Formula	Space group	Theory	Electron-phonon resistivity at 300 K [micro-ohm cm]
Sc₂PdGa₂	No. 127	ML-r2SCAN meta-GGA	48
GdAu2C2	I4/mmm	ML-DFT (PBEsol)	19.8
BaTi	No. 194	ML-r2SCAN meta-GGA	88
Cr₅Zn	No. 164	ML-DFT (PBEsol)	53